{"formula": "SnV4Te4S4", "sg": "F-43m", "xc": "ML-DFT (r2SCAN)", "hole eff. mass [mₑ]": 4.0}
{"formula": "CaHg3Se4", "sg": "Pm", "xc": "ML-r2SCAN+rVV10", "hole eff. mass [mₑ]": 0.90}